Task: estimate the ML-r2SCAN+rVV10 result for triclinic Sb11H11CaNO7 (space group No. 2).
Answer: conduction-band effective mass 0.81 m_e

Q: What does ML-r²SCAN give for the (10$\bar{1}$2) face of Li$_3$Si$_2$Sb (space group No. 194)?
A: The specific surface energy is 0.50 J/m².

Task: estimate the ML-r2SCAN+rVV10 result for the Au(100)–1L WSSe (Se side down) interface.
Answer: unrelaxed work of separation W$_{sep}$ 0.67 J/m²

Task: estimate the ML-r²SCAN result for Y$_3$Zr/a-ZrO$_2$, interfacial oxygen 2 nm⁻² (remark: a learned potential made the glass; this method failed a lab check).
Answer: eWF 3.52 eV